Machine-learning estimates, not calculations

Pnma Pt2Ge3(201) grown on Fm-3m LaBi(100)
functional: estimated r2SCAN+rVV10
interfacial work of separation: 1.38 J/m2

I4/m Nb5Se4(110) grown on P21/m NbSe3(001)
functional: estimated r2SCAN+rVV10
interfacial work of separation: 0.7 J/m2

Al(001) coating on PtCoO2(01−12)
functional: estimated r2SCAN+rVV10
remark: this method has passed no lab check, and failed one on pairs that react
interfacial work of separation: 2.95 J/m2

La(111) coating on quartz-type SiO2(0001)
functional: estimated r2SCAN+rVV10
remark: this method failed a lab check: a work of adhesion's change between two substrates
interfacial work of separation: 0.39 J/m2

P-421m AgYTe2(101) grown on P-3m1 La2O2S(0001)
functional: estimated r2SCAN+rVV10
interfacial work of separation: 0.73 J/m2

Pm-3m ZrIr3(111) on Pm-3m SrTiO3(110)
functional: estimated r2SCAN+rVV10
remark: this method failed a lab check: work of separation
interfacial work of separation: 1.58 J/m2

P6222 TaGe2(10-11) on P-6m2 WN(0001)
functional: estimated r2SCAN+rVV10
interfacial work of separation: 4.45 J/m2

P4/mmm TiAl(110) on P63mc InN(10-10)
functional: estimated r2SCAN+rVV10
remark: this method failed a lab check: work of separation
interfacial work of separation: 2.58 J/m2

P4/mbm RbAlF4(001) grown on R-3c Ga2O3(01-12)
functional: estimated r2SCAN+rVV10
interfacial work of separation: 0.31 J/m2

Amm2 BaTiO3(100) grown on F-43m GaSb(100)
functional: estimated r2SCAN+rVV10
interfacial work of separation: 0.85 J/m2

P4132 Ta3Al2C(110) grown on I4/mmm Pt2Si(100)
functional: estimated r2SCAN+rVV10
interfacial work of separation: 4.04 J/m2

R-3m RbLuSe2(10-11) on Pmc21 ScAlN2(010) [wurtzite (10-10)]
functional: estimated r2SCAN+rVV10
interfacial work of separation: 0.7 J/m2

Pnma FeB(110) grown on C2/m HgCdO2(010)
functional: estimated r2SCAN+rVV10
remark: this method failed a lab check: work of separation
interfacial work of separation: 2.17 J/m2

I4/mmm VNi3(001) grown on I4/mcm Co2B(110)
functional: estimated r2SCAN+rVV10
interfacial work of separation: 5.46 J/m2

P4/mmm TiAl(001) grown on P21/c As2S3(010)
functional: estimated r2SCAN+rVV10
remark: this method failed a lab check: work of separation
interfacial work of separation: 4.04 J/m2

Ca(001) coating on MoC(10−11)
functional: estimated r2SCAN+rVV10
remark: this method has passed no lab check, and failed one on pairs that react
interfacial work of separation: 2.4 J/m2

Fm-3m Pt(111) grown on P213 OsSi(100)
functional: estimated r2SCAN+rVV10
remark: this method failed a lab check: work of separation
interfacial work of separation: 4.4 J/m2

I-43d Y2C3(110) grown on P4/mmm TaRu(110)
functional: estimated r2SCAN+rVV10
interfacial work of separation: 2.79 J/m2

Pnma Nb2C(201) grown on R-3m MoB2(10-11)
functional: estimated r2SCAN+rVV10
interfacial work of separation: 5.51 J/m2

P-6m2 WC(11-20) grown on P-3m1 Ba5Nb4O15(0001)
functional: estimated r2SCAN+rVV10
remark: this method failed a lab check: work of separation
interfacial work of separation: 1.97 J/m2

P6/mmm LaGa2(10-12) grown on P42/mnm TiO2(100)
functional: estimated r2SCAN+rVV10
remark: this method failed a lab check: work of separation
interfacial work of separation: 1.35 J/m2

P21/m MoTe2(001) grown on R-3m RbHoO2(10-11)
functional: estimated r2SCAN+rVV10
remark: this method failed a lab check: work of separation
interfacial work of separation: 0.36 J/m2

P42/mnm RuO2(110) on Fm-3m LiH(100)
functional: estimated r2SCAN+rVV10
remark: this method failed a lab check: work of separation
interfacial work of separation: 1.88 J/m2

Fm-3m LaMg3(110) grown on R3m InSe(0001)
functional: estimated r2SCAN+rVV10
remark: this method failed a lab check: work of separation
interfacial work of separation: 0.99 J/m2